compound	symmetry	theory	shear modulus μ [GPa]
Sc3Sr2	I4/mmm	ML-r²SCAN	16
BaCo6Sb4	I4/mmm	ML-r²SCAN	43